| crystal | method | remark | unrelaxed work of separation [J/m²] |
|---|---|---|---|
| crystalline Cu3Al on amorphous HfO2 | ML-DFT-r2SCAN | a learned potential made the glass | 1.6 |
| crystalline Ga₃HfN₄ gate electrode on a-Al₂O₃, interfacial oxygen 7 nm⁻² | ML-DFT-r2SCAN | a learned potential made the glass | 3.4 |
| Ga gate electrode on a-HfSiO₄, interfacial oxygen 7 nm⁻² | ML-DFT-r2SCAN | a learned potential made the glass | 1.9 |
| Pt₃Sb gate electrode on a-Al₂O₃ | ML-DFT-r2SCAN | a learned potential made the glass | 0.5 |